- Sc<sub>3</sub>AlO (No. 63): ML-DFT-r2SCAN Debye-averaged speed of sound 5.11 km/s
- Mg6ZnCu (C2/m): ML-DFT-r2SCAN Debye-averaged speed of sound 3.17 km/s
- Cu<sub>8</sub>W<sub>7</sub>O<sub>22</sub> (No. 92): ML-DFT-r2SCAN Debye-averaged speed of sound 2.81 km/s
- Zn<sub>3</sub>CoNi<sub>2</sub>C<sub>2</sub>N<sub>4</sub> (No. 8): ML-DFT-r2SCAN Debye-averaged speed of sound 3.02 km/s
- RbNaSO4 (P3m1): ML-DFT-r2SCAN Debye-averaged speed of sound 2.60 km/s
- La5Pu3ScSn (Cc): ML-DFT-r2SCAN Debye-averaged speed of sound 1.79 km/s
- Sr2CuMnO5 (Cmc21): ML-r2SCAN+U Debye-averaged speed of sound 3.44 km/s
- SrSn<sub>4</sub>O<sub>9</sub> (No. 150): ML-DFT-r2SCAN Debye-averaged speed of sound 2.86 km/s
- LaTi<sub>3</sub>Al<sub>2</sub>Pd<sub>2</sub> (No. 71): ML-DFT-r2SCAN Debye-averaged speed of sound 3.01 km/s
- BeSnO<sub>2</sub> (No. 122): ML-DFT-r2SCAN Debye-averaged speed of sound 3.18 km/s
- C<sub>15</sub>H<sub>23</sub>TaS<sub>5</sub> (No. 1): ML-r2SCAN+rVV10 Debye-averaged speed of sound 1.87 km/s
- CaLa3Ir (Pbcn): ML-DFT-r2SCAN Debye-averaged speed of sound 1.64 km/s
- γ-Rh<sub>2</sub>Zn<sub>11</sub>: ML-DFT-r2SCAN Debye-averaged speed of sound 2.75 km/s
- Hf<sub>3</sub>ScN (No. 221): ML-DFT-r2SCAN Debye-averaged speed of sound 2.87 km/s
- BaSc<sub>9</sub>Al<sub>2</sub>Fe<sub>5</sub>W (No. 191): ML-DFT-r2SCAN Debye-averaged speed of sound 2.90 km/s
- TlPbF<sub>6</sub> (No. 2): ML-r2SCAN+U Debye-averaged speed of sound 1.53 km/s